TaBi₂ intermetallic (C2/m); ML-r2SCAN; shear modulus of elasticity 46 GPa